Approximate values: calculated results with some random noise added.

The approximate dielectric-dependent hybrid + spin-orbit coupling conduction band offset ΔEc (positive if lower in SrTiO3) for the SrTiO3/NaTa0.25Sb0.75O3 heterojunction on a (001) NaTa0.25Sb0.75O3 substrate (remark: this method failed a lab check: barrier for electrons) is about 0.07 eV.
Here the metastable transition level ε(-1/-2) measured from the VBM for a tungsten-on-hafnium substitution (WHf) in ordered Hf0.5Zr0.5O2 (Pc, ordered alloy) is given by approximate PBE0 as about 5.5 eV.
Approximate r²SCAN+rVV10 with HSE06 band edges predicts the valence band offset ΔEv (positive if lower in InOBr) for the 2D heterostructure InOBr/phosphorene (remark: this method failed a lab check: barrier for holes) to be about 1.81 eV.
In this work, the E_seg relative to the bulk for S for Ge in the film (site 8, with 9 Ti as neighbours) at a contact of amorphous Ti0.62(Si,Ge)0.38 on Si0.5Ge0.5, sample 3 at the approximate r²SCAN (VASP, relaxed, force limit: 0.01) level is -2.99 eV.
We report the approximate HSE06 complex binding energy (neutral defects, positive if bound) for a complex of a germanium-on-aluminum substitution and an oxygen-on-nitrogen substitution (GeAl–ON) in wurtzite aluminium nitride as 2.9 eV.
Q: What is the approximate HSE06 migration barrier in the (0 0 1) plane for magnesium hopping between interstitial positions in wurtzite aluminium nitride (q = +2)? A: 1.64 eV.
For Cu on Ga's site next to Sn on Ga's site in zinc-blende GaAs (F-43m) (remark: at or just beyond a band edge in HSE06), the transition level ε(+1/0) measured down from the CBM expected from approximate HSE06 is 1.53 eV.
This section concerns the carbon–vacancy pair moving on the oxygen sublattice in corundum aluminum(III) oxide (q = 0), whose energy at the top of the highest solute-atom jump in approximate r2SCAN is about 3.25 eV.
Result for a complex of a hafnium-on-silicon substitution and a missing oxygen atom (HfSi–VO) in α-quartz silicon(IV) oxide, approximate HSE06 level, complex binding energy (EF = Ev + Eg/2, positive if bound): 0.3 eV.
